Estimated by a model fitted to DFT

θ-Al2O3, single O vacancy as a nearest neighbour of the Li interstitial; ML-HSE06; binding energy (positive if they attract) (Fermi level at the conduction band's bottom) 1.27 eV
monoclinic HfO2, 1NN complex of one N atom in an interstitial position with a single Hf vacancy; ML-predicted HSE06; binding energy (positive if they attract) (v_Hf(-2) + N_i(+1) → v_Hf–N_i(-1)) 4.72 eV
4H-SiC [P63mc], one Sc atom in place of a host Si atom next to one Sn atom in place of a host C atom; estimated HSE06 (remark: shallow levels aren't counted); thermodynamic charge transition level (+3/+2) from the valence band 0.11 eV
m-ZrO2, Al on Zr's site next to interstitial Zr; estimated HSE06 (remark: shallow levels aren't counted); transition level below conduction band (+3/+2) 1.74 eV
α-quartz SiO2, complex of a Se atom occupying an O site and interstitial Cu; surrogate HSE06; binding energy associated with Se_O(+1) + Cu_i(+1) → Se_O–Cu_i(+2) 0.13 eV